Surrogate-model predictions for known or invented materials.

With ML-r²SCAN, we obtain for the amorphous SiO2/HfO2 interface with 3.6×10¹⁴ cations per cm² (50% Nd, 50% Sc) added as an oxide layer (remark: a learned potential made the glass; this method failed a lab check; the HfO2 is largely crystalline) a Vt shift of -0.38 V.